Machine-learning estimates, not calculations

[estimated r2SCAN+rVV10] Pb(111) deposited on V-terminated A15-type V3Si(001) (remark: this method has passed no lab check, and failed one on pairs that react): work of interfacial separation per unit area = 2.1 J m-2
[estimated r2SCAN+rVV10] Pm-3m ScPd3(110) on Pm-3m SrHg(110): interface separation energy = 2.9 J m-2
[estimated r2SCAN+rVV10] I41md NbP(001) on Fm-3m K2PtCl6(100) (remark: this method failed a lab check: work of separation): interface separation energy = 1.9 J m-2
[estimated r2SCAN+rVV10] hexagonal AlB2(0001)/TaN(10-11) (P-62m) stack: interface separation energy = 2.9 J m-2
[estimated r2SCAN+rVV10] Pnma Pt2Ge3(100) on P63mc AlN(0001)A (remark: this method failed a lab check: work of separation): interface separation energy = 2.8 J m-2
[estimated r2SCAN+rVV10] cubic TiN(100)/tetragonal MgGeAs2(001) stack (remark: this method failed a lab check: work of separation): interface separation energy = 1 J m-2
[estimated r2SCAN+rVV10] cubic BP(100)/tetragonal Cs2HgO2(001) stack: interface separation energy = 3.5 J m-2
[estimated r2SCAN+rVV10] orthorhombic ZrO2(100)/cubic RuGe(110) stack: interface separation energy = 0.9 J m-2
[estimated r2SCAN+rVV10] tetragonal TiAl3(112)/hexagonal CuAlO2(11-20) stack (remark: this method failed a lab check: work of separation): interface separation energy = 1.4 J m-2
[estimated r2SCAN+rVV10] hexagonal NbSe2(0001)/orthorhombic CaTi2O4(010) stack: interface separation energy = 1.3 J m-2
[estimated r2SCAN+rVV10] Pm-3m NbRh3(111) on Fm-3m Al(111): interface separation energy = 5 J m-2
[estimated r2SCAN+rVV10] hexagonal Mo2GaC(10-10)/tetragonal Sn(101) stack: interface separation energy = 1.6 J m-2
[estimated r2SCAN+rVV10] cubic VN(100)/cubic CoSi(110) stack: interface separation energy = 1.5 J m-2
[estimated r2SCAN+rVV10] Im-3m Nb(110) on P4/mmm CoPt(100): interface separation energy = 5.2 J m-2
[estimated r2SCAN+rVV10] cubic FeCo(110)/orthorhombic PdS2(001) stack (remark: this method failed a lab check: work of separation): interface separation energy = 1.8 J m-2
[estimated r2SCAN+rVV10] cubic MgRh2O4(100)/tetragonal Ba2ZnN2(001) stack: interface separation energy = 2.9 J m-2
[estimated r2SCAN+rVV10] cubic Ta(100)/tetragonal NbP(103) stack: interface separation energy = 4.1 J m-2
[estimated r2SCAN+rVV10] P-3m1 CaMg2N2(10-11) on R-3m RbPrSe2(10-11): interface separation energy = 0.4 J m-2
[estimated r2SCAN+rVV10] monoclinic TaSe3(10-2)/hexagonal MgB2(10-10) stack: interface separation energy = 1.5 J m-2
[estimated r2SCAN+rVV10] orthorhombic PtGe2(110)/orthorhombic CaPtO3(110) stack (remark: this method failed a lab check: work of separation): interface separation energy = 2.5 J m-2
[estimated r2SCAN+rVV10] hexagonal Hf5Ge3(0001)/rhombohedral MgAl2Se4(0001) stack (remark: this method failed a lab check: work of separation): interface separation energy = 0.7 J m-2
[estimated r2SCAN+rVV10] I41/amd Sn(101) on P4/mmm FePt(001): interface separation energy = 3.3 J m-2
[estimated r2SCAN+rVV10] Pm-3n Nb3Pt(100) on Pm-3m ThRh3(100): interface separation energy = 5.6 J m-2
[estimated r2SCAN+rVV10] cubic VN(100)/cubic Cs(111) stack: interface separation energy = 0.5 J m-2
[estimated r2SCAN+rVV10] P63/mmc Sr(10-10) on Ibam Ba2ZnBi2(010) (remark: this method failed a lab check: work of separation): interface separation energy = 0.6 J m-2
[estimated r2SCAN+rVV10] cubic Mg2Si(110)/HfO2(110) (Pca21) stack: interface separation energy = 1.4 J m-2
[estimated r2SCAN+rVV10] Im-3m Li(110) on P63/mmc Tb(10-11): interface separation energy = 1.3 J m-2
[estimated r2SCAN+rVV10] cubic TmIn3(110)/monoclinic BaBiO3(111) stack (remark: this method failed a lab check: work of separation): interface separation energy = 3 J m-2
[estimated r2SCAN+rVV10] tetragonal Sn(110)/monoclinic Cu2SnS3(010) stack (remark: this method failed a lab check: work of separation): interface separation energy = 1 J m-2
[estimated r2SCAN+rVV10] I4/mcm Ta2B(101) on Pm-3m TaIr3(100): interface separation energy = 5.7 J m-2
[estimated r2SCAN+rVV10] cubic LaRh2(110)/orthorhombic La3TaO7(001) stack (remark: this method failed a lab check: work of separation): interface separation energy = 1.7 J m-2
[estimated r2SCAN+rVV10] cubic Cs(100)/rhombohedral CuCrO2(01-12) stack (remark: this method failed a lab check: work of separation): interface separation energy = 0.8 J m-2